Estimates, from a fitted model

ML-estimated maximum zone-centre phonon frequency [cm-1]:
BaZn₀.₉₂Fe₀.₀₈F₄ is 500
BaSrSc₂O₅ is 680
Hg₀.₈₁Cd₀.₁₉Se is 190
MnPO₃ is 1100
CeGeN is 550
ZnPdO3 is 620
LaCr2IO9 is 980
BaCdLa₂S₅ is 340
VHO2 is 1900
SnBi₂S₄ (R3̄m) is 270
LuSi₃ is 390
Fe4P2S9 is 580
MnSb₀.₂Bi₀.₈O₃ (Cmcm) is 640
Na₂TeF₆ is 540
Tl2CdSiS4 is 530
K3CdH5 is 1200
Li₄MgTeO₆ is 710
V₂PtS₄ is 410
Lu₂ZnTeO₆ is 750
BiS is 250
Fe₂SeO₆ is 870
yttrium monobromide is 180
OBrN is 1500
Sr2DyNbO6 is 790